Machine-learning estimates, not calculations

compound  space group  case  theory  migration barrier [eV]
silicon(IV) oxide  P3_221  diffusion of interstitial Ga, α-quartz, q = +3  ML-DFT (r2SCAN)  0.18
hafnium(IV) oxide  P2_1/c  Se–vacancy pair moving on the O sublattice, monoclinic, q = +2  surrogate DFT (r2SCAN)  2.72
C  Fd-3m  O migration by the interstitial mechanism, diamond-cubic, charge 0  estimated hybrid DFT (HSE06)  3.53
yttrium oxide fluoride  R-3m  diffusion of interstitial Ta, rhombohedral, q = +1  ML-estimated DFT (r2SCAN)  1.68